Surrogate-model predictions

Formula & Functional & Work per unit area to separate the interface into two free surfaces [J m⁻²] \\
\hline
fcc Rh(111) on top of cubic V$_{3}$Si(100) & ML-predicted r2SCAN+rVV10 & 5.72 \\